According to ML-r²SCAN, Pd₈Ag₅Ni₃Co₃ (Immm, orthorhombic) has an enthalpy of formation of 0.03 eV/atom.
According to ML-r²SCAN, In₅Y₂Ge (010) (Pmmm, orthorhombic) has a vacuum work function of 3.92 eV.